Learned estimates of DFT results (not calculations).

Q: What does ML-DFT (r2SCAN) give for LiLuSiO4 (space group Pnma)?
A: The elastic shear modulus is 58 GPa.

Q: What does ML-DFT (r2SCAN) give for C9H10ClNO2 (space group P-1)?
A: The elastic shear modulus is 5.2 GPa.